{"compound": "In4Pr2Se3Te4", "space_group": "P2", "method": "ML-r²SCAN", "high-frequency dielectric constant ε_∞ (r2SCAN)": 10.9}
{"compound": "TiSnO3", "space_group": "No. 87", "method": "ML-HSE", "electronic dielectric constant": 5.29}
{"compound": "SiBPN4", "space_group": "R3", "method": "ML-r²SCAN", "electronic dielectric constant": 3.76}
{"compound": "CsTlGeSeS2", "space_group": "No. 12", "method": "ML-r²SCAN+rVV10 and HSE06", "electronic dielectric constant": 4.87}